Approximate values: calculated results with some random noise added.

The approximate hybrid DFT (HSE06) prediction for the metastable E_c − ε(−/0) of an Al dopant on a Hf site paired with a Ga dopant on a Hf site (Al_Hf–Ga_Hf) in hafnium zirconium oxide (HfZrO4) (Pc, ordered arrangement of the alloy atoms) (remark: the host may rearrange around Al_Hf–Ga_Hf(0)) is 3.19 eV.
Approximate DFT (r2SCAN) puts the energy change on moving from the main interface site to an interstitial site in the interface for Na as an interstitial at the interface of Si0.5Ge0.5 on Si(001) (1.69×10¹⁴ per cm²) (remark: the alloy is an ordered stand-in) at about 0.02 eV.
[approximate hybrid DFT (HSE06)] The partition energy E_part (in In0.5Al0.5As − in InP) for B_Al or B_In at the In0.5Al0.5As/InP(001) interface (2D concentration of 1.43×10¹⁴ atoms per cm²) is about 0.09 eV.
In the case of the 2D heterostructure calcium iodide/tin diselenide, the conduction band offset E_c(top layer) − E_c(bottom layer) from approximate r2SCAN+rVV10 with HSE06 band edges is about 2.34 eV.
In this work, the complex binding energy (energy cost of separating the pair) for neutral pair from neutral constituents for a Fe dopant on a Ga site paired with a S dopant on an O site (Fe_Ga–S_O) in beta-Ga2O3 at the approximate hybrid DFT (HSE06) level is about 0.33 eV.
Checked the approximate DFT (r2SCAN) complex binding energy (energy cost of separating the pair) for (C_P-Si_In)⁰ formed from C_P⁻ + Si_In⁺ for C on P's site next to Si on In's site in zinc-blende InP (F-43m) and got about 0.46 eV.
Modelling a P dopant on a Si site paired with a P dopant on a Si site (P_Si–P_Si) in beta-Si3N4 with approximate hybrid DFT (HSE06), one finds that the complex binding energy (energy cost of separating the pair) for neutral pair from neutral constituents is 3.27 eV.
Checked the approximate r2SCAN+rVV10 with HSE06 band edges valence band offset E_v(film) − E_v(substrate) for the chalcopyrite silver gallium telluride (101)/trigonal hafnium disulfide (0001) heterointerface and got about 1.4 eV.
Density functional theory with approximate HSE06 + SOC puts the segregation energy with respect to a bulk site for Ga-doped a-Ti0.50Si0.50/Si contact sample 7 (dopant on Si site 3, layer 2, coordination: 1 Ti + 4 Si) at about -1.6 eV.
The approximate hybrid DFT (HSE06) ε(+/2+) − E_v for a Hf dopant on an In site paired with a Li dopant on a Zn site (Hf_In–Li_Zn) in indium gallium zinc oxide (InGaZnO4) (P2/m, ordered arrangement of the alloy atoms) is about -0.13 eV.
Next is Y3Si5 on Si(111), with segregated Bi (remark: this method failed its lab check), where approximate r2SCAN with HSE06 band edges puts the electron barrier height at about 0.37 eV.
Estimated three-dimensional diffusion barrier (upper limit) for diffusion of interstitial Ag in zinc oxide (ZnO) (P63mc, wurtzite, charge state +1) (approximate DFT (r2SCAN)): 0.40 eV.
Checked the approximate r2SCAN+rVV10 with HSE06 band edges valence band offset E_v(bottom layer) − E_v(top layer) for the 2D heterostructure HfSSe/WTeS (remark: this method failed a lab check: barrier for holes) and got 0.12 eV.
